These calculated values have been blurred a little, so none is exact.

Entry for substitutional Mn on the Al or Ga site at the AlN/GaN(0001) heterointerface (2.85·10¹⁴ at./cm²) (remark: a nearly equal site gives another shift): approximate DFT (r2SCAN) energy of segregation to the interface from within AlN = 0.02 eV.
Property: 2D migration barrier in the (0 0 1) plane; system: diffusion of Ta-site Ga via Ta vacancies in WC-type tantalum(III) nitride; approximate DFT (r2SCAN) value: about 3.1 eV.
The approximate DFT (r2SCAN) prediction for the transition level ε(-/0) measured from the VBM of a complex of substitutional Bi and substitutional Zn in diamond cubic elemental silicon (Fd-3m) is 0.0 eV.
For Bi incorporated on Ge or Si sites at the boundary between the Si0.75Ge0.25 layer and the underlying Si(001) (1.69·10¹⁴ at./cm²) (remark: the alloy is an ordered stand-in), approximate hybrid DFT (HSE06) gives the substitutional impurity energy in the bulk of the silicon, referenced to the principal interfacial site as 0.0 eV.
